Machine-learning estimates, not calculations

ML-HSE06 predicts that a nearest-neighbor pair of Ca on the Hf site and an As_O substitution in baddeleyite-type HfO2 has a complex binding energy, As_O(+5) + Ca_Hf(-2) → As_O–Ca_Hf(+3) of 3.19 eV. ML-r2SCAN predicts that the interstitial S atom in the 0 charge state in ZrO2 (monoclinic) has a migration barrier of 1.84 eV. surrogate HSE06 predicts that interstitial Cu, q = +3 in anatase TiO2 has a rate-limiting migration barrier of 1.03 eV. ML-HSE06 gives C on the Al sublattice and W at a site normally held by Al side by side in wurtzite AlN a fixed-charge binding energy for C_Al(-1) + W_Al(-1) → C_Al–W_Al(-2) of 2.12 eV. ML-HSE06 gives a Ta atom occupying a Sn site beside C on the O site in rutile SnO2 a binding energy (positive if they attract) (C_O(+4) + Ta_Sn(+1) → C_O–Ta_Sn(+5)) of -1.1 eV. surrogate HSE06 gives the B_In-Fe_In pair in bixbyite In2O3 a complex binding energy with E_F at the host's own trapped hole's level of 0.1 eV. estimated HSE06 predicts that the Sb_Al-Si_Al pair in sapphire (Al2O3) has a binding energy of the neutral pair of 1.45 eV. ML-predicted HSE06 predicts that Cu on Si's site next to Sn on Si's site in low quartz (SiO2) has a binding energy when E_F lies at the valence band's top of 0.36 eV. ML-estimated HSE06 predicts that the Si_B substitutional defect immediately neighbouring one Cl atom in an interstitial position in cubic BN (remark: shallow levels aren't counted) has a CBM-referenced depth of ε(+2/+1) of 3.08 eV. surrogate HSE06 predicts that a nearest-neighbor pair of an extra, interstitial Mn atom and Sn at a Ga site in monoclinic Ga2O3 (remark: shallow levels aren't counted) has a +2/+1 ionization level above the VBM of 3.15 eV. ML-predicted HSE06 predicts that F occupying one P site in the first coordination shell of the P-on-In substitution in zinc-blende InP has a binding energy evaluated at the conduction band's bottom of 1.83 eV. surrogate r2SCAN gives interstitial Ni diffusion in AlAs in F-43m (zinc-blende, charge +1) a migration barrier of 0.32 eV.